Crystal; Symmetry; Functional; Result
Li4Ni3Sn3Sb2O16; Cm; ML-r²SCAN+U+rVV10; formation energy -1.82 eV per atom
(121)-oriented Lu3Ag4Sn4 surface; Immm; ML-BEEF-vdW, on RPBE's structures; adsorption energy of OOH by BEEF-vdW 1.86 eV